Every entry in this file is a machine-learned estimate of what the listed functional would return, not a calculated or measured result. Some random noise has been added.

In the case of a film of Nb(110) on ζ-Fe2N-type Mo2C(111) with 10.2 H atoms per square nanometre at the interface (remark: this method has passed no lab check, and failed one on pairs that react), the interfacial work of separation (both surfaces relaxed, impurity retained by the one that binds it more strongly) from ML-predicted r2SCAN+rVV10 is 3.43 J/m².
If ML-predicted HSE06 is used for a dopant-vacancy complex of composition AlTe2V in silicon (remark: all defects neutral), the resulting total cluster binding energy is about 7.2 eV.
Method: ML-predicted r2SCAN+rVV10; property: separation energy per unit area (after relaxation, impurity kept on the side that minimizes the energy); structure: Ir(111) on RuB2(110) (ruthenium diboride structure) with Cl impurities at 7.6e14 cm⁻² trapped beneath the film (remark: this method has passed no lab check, and failed one on pairs that react); value: about 0.3 J/m².
We report the ML-predicted r2SCAN interfacial segregation energy for a substitutional C atom at the interface of TaN (rock salt) on Si(111) (remark: an idealized interface) as -1.03 eV.
Our ML-predicted HSE06 estimate of the overall binding energy for a vacant site bordered by one Al and three P in substitutional positions in silicon (remark: all defects neutral) is 6.2 eV.
ML-predicted r2SCAN | the Ru(0001)-on-tungsten carbide-type TaN(10-10) interface carrying O impurities at 7.1e14 cm⁻² (remark: not checked against measurements) | interfacial work of separation | about 0.86 J/m2
The trapping energy (energy released when the neutral cluster binds one more neutral interstitial) that ML-predicted HSE06 assigns to a vacancy with three Sn on neighbouring lattice sites in Si (Fd-3m) after capturing an interstitial Hf atom is 1.72 eV.
For the 1NN complex of one Ni atom in an interstitial position with Hf substituting for Ge in SiGe, we find the ML-predicted HSE06 neutral-state binding energy to be 0.4 eV.
In the ML-predicted r2SCAN description of the P-on-Si substitution sitting between the CuS2 film and the Si(110) surface (remark: an idealized interface), the segregation energy per dopant atom is -0.8 eV.
For one As atom in place of a host Si atom where Mo3Ga meets Si(001) (remark: an idealized interface), the bulk-to-interface segregation energy at the ML-predicted r2SCAN level of theory is -0.71 eV.
The ML-predicted r2SCAN result for the segregation energy (energy change on moving the dopant from inside the semiconductor to its most stable interface site) of the TiRu/Si(001) heterointerface hosting a substitutional Ga atom (remark: an idealized interface) is -1.05 eV.
Result for one Ti atom in an interstitial position at the interface that Si(111) forms with Ga (remark: an idealized interface), ML-predicted r2SCAN level, best-site segregation energy (interface minus semiconductor interior): -2.77 eV.
Entry for the Zn-on-B substitution and one Ta atom in an interstitial position on neighbouring sites in zinc-blende BAs: ML-predicted HSE06 binding energy (separated minus paired, all defects neutral) = 2.1 eV.
The predicted neutral complex binding energy for the nearest-neighbour configuration of C at a site normally held by O and a single Sb atom replacing O in SnO2, using ML-predicted HSE06, is about 1.92 eV.
Modelling Au(111) bonded to wurtzite-type BeO(11-20) with 0.87 ML of O in between (remark: this method failed a lab check: a work of adhesion's change between two substrates) with ML-predicted r2SCAN+rVV10, one finds that the relaxed separation energy per unit area is 0.49 J/m².
The total vacancy-dopant binding energy for a complex of one vacancy and two S and one Zn on adjoining lattice sites in silicon (remark: all defects neutral), according to ML-predicted HSE06, is 6.8 eV.
The predicted segregation energy per atom (most stable interface position minus a position inside the semiconductor) for the Hf interstitial at the interface of RhSb on Si(001) (remark: an idealized interface), using ML-predicted r2SCAN, is -2.85 eV.
